| compound | symmetry | system | theory | remark | result |
|---|---|---|---|---|---|
| rhombohedral NaNbO3 | R-3, No. 148 | (0001) facet | ML-r²SCAN | - | ionization potential (IP) 5.52 eV |
| Co5Al4Si | P4/mmm | (110) surface | ML-RPBE | - | adsorption energy of CO calculated with the RPBE functional -1.83 eV |
| triclinic Sc4Ti3O12 | P1, No. 1 | at 300 K | ML-r²SCAN | - | k_L (no isotope scattering) 3.3 W/(m·K) |
| cubic NaBaGeSbO6 | F-43m, No. 216 | - | ML-r²SCAN | - | incompressibility 169 GPa |
| orthorhombic BaPtCuAl5 | Imm2, No. 44 | - | ML-r²SCAN | - | modulus of elasticity in shear 56 GPa |
| junction between SrHfxGe1−xO3 (x = 0.25) and AgNbxSb1−xO3 (x = 0.75), coherently strained to (001)-oriented LaScO3 | - | - | an ML model of a dielectric-dependent hybrid + spin-orbit coupling | this method failed a lab check | ΔE_v (SrHf0.25Ge0.75O3 relative to AgNb0.75Sb0.25O3) -0.40 eV |
| single-layer MoS2 covered by Nd0.6Ta0.4O1.9 | - | - | ML-r²SCAN with hybrid band edges | a learned potential made the glass; this method failed a lab check; 4f levels left out | ΔE_c (Nd0.6Ta0.4O1.9 minus MoS2) 2.98 eV |
| orthorhombic CaBe2O3 | Pnma, No. 62 | - | ML-r²SCAN | - | average LTC at 300 K excluding isotope scattering, from r2SCAN Boltzmann transport calculations 8.3 W/(m·K) |
| Hg2CdS3 | C2 | (100) surface | ML-r²SCAN | - | E_surf 0.27 J/m² |
| monoclinic BaLaCuS3 | P2_1/c, No. 14 | - | ML-HSE | - | predicted energy gap 2.09 eV |
| monoclinic Mg4GeSe6 | Cc, No. 9 | - | ML-r²SCAN+rVV10 | - | hole effective mass m_p* 1.28 m0 |
| Ir2TiSn | P1 | - | ML-r²SCAN | - | modulus of elasticity in shear 76 GPa |